Output of a DFT surrogate for materials that may not exist (not simulated directly).

Calculations on the thallium ytterbium selenide TlYbSe$_{2}$ (R$\bar{3}$m) with ML-r2SCAN+rVV10 yield a B$_{0}$ of 44.4 GPa.
With ML-r2SCAN, we obtain for the yttrium manganese sulfide Y$_{4}$MnS$_{7}$ (Cm) a static dielectric constant of 28.9.
With an ML model of a dielectric-dependent hybrid+SOC, we obtain for a KNb$_{0.75}$Ta$_{0.25}$O$_{3}$/KTaO$_{3}$ heterostructure grown on NdScO$_{3}$(001) (remark: this method failed a lab check) a barrier height for electrons going from KTa$_{0.25}$Nb$_{0.75}$O$_{3}$ to KTaO$_{3}$ of 0.57 eV.
With ML-r2SCAN, we obtain for Ta$_{42}$Pt$_{37}$P$_{21}$ amorphous alloy (remark: a learned potential made the glass) a per-atom formation energy of -0.52 eV atom⁻¹.
With ML-r2SCAN+rVV10, we obtain for SrSe2 (Pa-3) a hole effective mass m$_{p}$* of 1.73 m_0.
Calculations on CaMgAl$_{8}$SiGeP$_{12}$ (P3) with ML-GW (G₀W₀@r2SCAN) yield an estimated energy gap of 2.26 eV.
Calculations on Au in Al at 400 K with ML-r2SCAN yield a ΔG$_{seg}$ at grain boundaries of -0.47 eV.
Calculations on ordered Sn$_{0.7}$Ge$_{0.3}$ (P$\bar{3}$) with ML-r2SCAN yield an ω$_{p}$ of 2.12 eV.
Calculations on a chlorine dopant on an oxygen site in manganese oxide MnO$_{2}$ (Pbca) with ML-DD-RSH-CAM (remark: further charges may be stable) yield a (+/0) charge transition level above the VBM of 1.98 eV.
With ML-r2SCAN+rVV10, we obtain for the hexagonal Si$_{3}$N$_{4}$(11$\bar{2}$0)/orthorhombic SrRuO$_{3}$(010) interface (remark: this method failed a lab check) a W$_{sep}$ of 2.96 J/m2.
Calculations on a-Hf$_{0.46}$Si$_{0.36}$Al$_{0.18}$O$_{1.535}$N$_{0.25}$ with ML-r2SCAN+rVV10 (remark: a learned potential made the glass) yield a density (d) of 6.05 g/cm³.
Calculations on cubic Cu$_{2}$O(111) contacted by tetragonal Pa(110) with ML-r2SCAN+rVV10 with HSE06 band edges (remark: this method failed a lab check) yield an n-SBH of 0.65 eV.
With ML-r2SCAN+rVV10, we obtain for the orthorhombic MoP$_{2}$(010)/cubic RbCaF$_{3}$(110) interface (remark: this method failed a lab check) a W$_{sep}$ of 0.60 J/m2.
Calculations on Ca3MnCu8AsO15 (Ama2) with ML-r2SCAN+U+rVV10 yield a G of 59 GPa.
Calculations on a magnesium dopant on a neodymium site in Nd$_{2}$O$_{2}$Te (I4/mmm) with an ML model of the study of a defect (r2SCAN, against HSE06's band edges) (remark: further charges may be stable) yield a ΔE$_{f}$ of the defect at midgap under optimal growth conditions for its formation of 0.55 eV.
Calculations on a KTaO$_{3}$/BiGaO$_{3}$ heterostructure grown on KTaO$_{3}$(001) with an ML model of a dielectric-dependent hybrid+SOC (remark: this method failed a lab check) yield a barrier height for holes going from KTaO$_{3}$ to BiGaO$_{3}$ of -0.94 eV.